{"formula": "NaTa7Mn2In3C11", "sg": "#162", "xc": "ML-DFT-r2SCAN", "estimated energy band gap [eV]": 0.00}
{"formula": "Ti-Pt-Bi compound Ti2Pt2Bi", "sg": "#127", "xc": "ML-DFT-r2SCAN", "estimated energy band gap [eV]": 0.00}
{"formula": "Hf2Mg4N (hafnium magnesium nitride)", "sg": "#164", "xc": "ML-DFT-r2SCAN", "estimated energy band gap [eV]": 0.00}
{"formula": "Pd5In2Ge (palladium indium germanide)", "sg": "#38", "xc": "ML-DFT-r2SCAN", "estimated energy band gap [eV]": 0.00}
{"formula": "Li4Ba3P4 (lithium barium phosphide)", "sg": "#71", "xc": "ML-r²SCANh", "estimated energy band gap [eV]": 0.88}
{"formula": "CaYSc6Cu6Pd2", "sg": "#38", "xc": "ML-DFT-r2SCAN", "estimated energy band gap [eV]": 0.00}
{"formula": "Ho4Np3Sb3Te7", "sg": "#47", "xc": "ML-r²SCAN+rVV10", "remark": "4f levels left out", "estimated energy band gap [eV]": 0.00}
{"formula": "C12H14Br2O3S", "sg": "Amm2", "xc": "ML-r²SCAN+rVV10", "estimated energy band gap [eV]": 3.80}
{"formula": "La-Au-In compound La4Au2In5", "sg": "#10", "xc": "ML-DFT-r2SCAN", "estimated energy band gap [eV]": 0.00}
{"formula": "Cs2KAlF6 (cesium potassium aluminum fluoride)", "sg": "#87", "xc": "ML-DFT-r2SCAN", "estimated energy band gap [eV]": 7.67}
{"formula": "RuPO4", "sg": "#62", "xc": "ML-DFT-r2SCAN", "estimated energy band gap [eV]": 0.61}
{"formula": "Sc-Mg compound ScMg15", "sg": "#187", "xc": "ML-DFT-r2SCAN", "estimated energy band gap [eV]": 0.00}